Machine-learning estimates, not calculations

formula	system	theory	remark	(0/-) thermodynamic transition level above the valence band edge [eV]
InP	substitutional Mg on the In site adjacent to N at an interstitial site (Mg_In–N_i)	ML-estimated HSE06	shallow levels aren't counted	1.01